rhombohedral Ti$_3$Y$_4$SiO$_{14}$ [R$\bar{3}$m] by ML-DFT-HSE06 → electronic permittivity 4.6
triclinic Fe$_2$Nb$_4$Ca$_3$Sr$_3$O$_{18}$ [P$\bar{1}$] by ML-DFT-HSE06 → electronic permittivity 4.6
tetragonal CaSr$_2$Rb$_2$B$_4$O$_6$ [I4/mmm] by ML-DFT-r2SCAN → electronic permittivity by r2SCAN 3.1
monoclinic rubidium molybdate by ML-DFT-HSE06 → electronic permittivity 2.6
tetragonal MgBiSbO$_6$ [P4$_2$nm] by ML-DFT-HSE06 → electronic permittivity 4.4
tetragonal ZnMg$_{15}$O$_{16}$ [P4/mmm] by ML-DFT-r2SCAN → electronic permittivity 3.1
orthorhombic HfLiSbS$_4$ [Imma] by ML-DFT-HSE06 → electronic permittivity 7.4
tetragonal VSnGdO$_6$ [P4$_2$nm] by ML-DFT-r2SCAN → electronic permittivity 6.0
tetragonal ReNaO$_2$F$_4$ [P$\bar{4}$2$_1$m] by ML-DFT-r2SCAN → electronic permittivity 2.4
rhombohedral Ni$_8$CdTl$_9$F$_{27}$ [R3m] by ML-HSE06, on the structure from r2SCAN+U → electronic permittivity 3.2
tetragonal SiAs$_2$Be$_4$ [P4$_2$/m] by ML-DFT-r2SCAN → electronic permittivity by r2SCAN 12
orthorhombic AlVO$_4$ (aluminium vanadate) [Cmcm] by ML-DFT-HSE06 → electronic permittivity 3.6
orthorhombic MgCaBaAsP [Cmc2$_1$] by ML-DFT-HSE06 → electronic permittivity 7.5
monoclinic Cu$_2$KH$_3$Sb$_2$O$_8$F$_2$ [C2/m] by ML-DFT-HSE06 → electronic permittivity 3.0
monoclinic Hg$_4$Cd$_5$Se$_2$S$_5$O$_2$ [C2/c] by ML-r2SCAN and r2SCAN+rVV10 → electronic permittivity 7.1
ZrO(TeO3) [P212121] by ML-DFT-r2SCAN → electronic permittivity 4.4
tetragonal CsBAg$_4$H$_8$ [P4/n] by ML-DFT-HSE06 → electronic permittivity 4.3
monoclinic Sc$_2$Te$_3$ (scandium(III) telluride) [P2$_1$/m] by ML-DFT-HSE06 → electronic permittivity 10
Y2NO5 [C2/c] by ML-DFT-r2SCAN → electronic permittivity 3.7
LaHf2BiSb2O12 [I-4m2] by ML-DFT-HSE06 → electronic permittivity 4.3
CaMg2VO4 [P1] by ML-DFT-HSE06 → electronic permittivity 3.7
orthorhombic Ag$_3$PS$_4$ (silver tetrathiophosphate) [Pmn2$_1$] by ML-DFT-r2SCAN → electronic permittivity 6.4
MnZrTeO6 [P321] by ML-DFT-HSE06 → electronic permittivity 3.9
trigonal Ba$_2$La$_3$Pd$_3$PaO$_{15}$ [P3c1] by ML-DFT-r2SCAN → electronic permittivity by r2SCAN 6.3
triclinic Al$_2$Hf$_4$O$_{12}$ [P$\bar{1}$] by ML-DFT-HSE06 → electronic permittivity 3.9
TlAlF6 [Fm-3m] by ML-DFT-r2SCAN → electronic permittivity 2.2
monoclinic BaSb$_2$O$_4$ [C2/m] by ML-DFT-HSE06 → electronic permittivity 3.9
orthorhombic FeSbO$_4$ (iron(III) antimonate) [Cmmm] by ML-DFT-r2SCAN → electronic permittivity by r2SCAN 5.1
SiAs [P-3m1] by ML-DFT-r2SCAN → electronic permittivity 9
rhombohedral CH$_2$SnO$_3$ [R$\bar{3}$] by ML-r2SCAN+U+rVV10 and HSE06 → electronic permittivity 2.9
monoclinic Ni$_2$CoP$_2$O$_8$ [P2$_1$] by ML-HSE06, on the structure from r2SCAN+U → electronic permittivity 3.1
orthorhombic ZnNa$_2$S$_2$ [Ibam] by ML-DFT-HSE06 → electronic permittivity 3.9